Estimates, from a fitted model

compound | ML-estimated v_L [mm/μs]
Na2AlF5 is 5.3